Output of a DFT surrogate for possibly hypothetical materials (not first-principles results)

With ML-r²SCAN, we obtain for amorphous Fe61B32Ni7 (remark: a learned potential made the glass) a mass density (ρ) of 7.2 g/cc.
With ML-r2SCAN+rVV10, we obtain for amorphous Ge46As24Sb12Te18 (at.%) (remark: a learned potential made the glass) a mass density (ρ) of 5.4 g/cc.